VSi2 (0001)–Mg (0001) interface by ML-r2SCAN+rVV10 (remark: this method failed a lab check) => ideal work of separation 1.9 J/m²
Ga-ended Ti2GaC (0001)–Pd (111) interface by ML-r2SCAN+rVV10 (remark: this method failed a lab check) => ideal work of separation 4.2 J/m²
MgF2 (100)–K (110) interface by ML-r2SCAN+rVV10 (remark: this method failed a lab check) => ideal work of separation 0.2 J/m²
CuPd(110) on V-ended V2AlC(0001) (211 MAX structure) by ML-r2SCAN+rVV10 (remark: this method failed a lab check) => ideal work of separation 4.9 J/m²